compound & space group & case & theory & remark & result \\
\hline
hafnium & P6$_3$/mmc, no. 194 & Co as a dilute alloying solute & ML-r2SCAN & - & heat of solution from its element 1.07 eV \\
Y(0001) bonded to B-terminated ReB$_2$(0001) (rhenium diboride type) & - & - & ML-r2SCAN+rVV10 & this method failed a lab check & work of separation 4.02 J/m² \\
Gd3Co2 & P42/mnm & (100) surface & ML-r2SCAN & - & surface energy 1.00 J/m2 \\
β-Al0.75In0.5Ga0.75O3/β-In0.5Ga1.5O3 on β-Ga2O3(001) & - & - & an ML model of a dielectric-dependent hybrid with spin–orbit coupling & this method failed a lab check & hole barrier from the first layer into the second -0.04 eV \\
face-centered cubic thallium metal(001) surface & - & - & ML-r2SCAN+rVV10 & - & work function 3.66 eV \\
CaTi2O5 & Pbam & Cl on O's site, in the growth that favours it most & ML-r2SCAN with HSE06 band edges & further charges may be stable & formation energy with Fermi level in mid gap 0.19 eV \\
Ta2W2C3 & Pmm2 & (100) surface & ML-r2SCAN & - & work function 4.39 eV \\
TbErAg$_2$O$_4$ & Cmm2, no. 35 & Zr substitutional on Tb, at the allowed chemical potentials that minimize its formation energy & ML-r2SCAN with HSE06 band edges & further charges may be stable & formation energy with Fermi level in mid gap 0.87 eV \\